Within ML-r2SCAN on a learned potential's paths, B vacancy migration in YBe2B2 in I4/mmm (path: the easiest) is found to have a migration energy of 2.75 eV. Within ML-r2SCAN+rVV10 on a learned potential's paths, Zn vacancy migration in ZnSe in F-43m (ion charge: 2, path: the easiest) is found to have a migration energy of 1.21 eV. Ca migration by the vacancy mechanism in Ca12IrAl5 in Immm (path: the easiest) was studied in ML-r2SCAN on a learned potential's paths, where its migration energy equals 0.41 eV. Within ML-HSE06 on a learned potential's paths, Ca vacancy migration in scheelite CaWO4 (ion charge: 2, path: the easiest) is found to have a migration energy of 1.84 eV.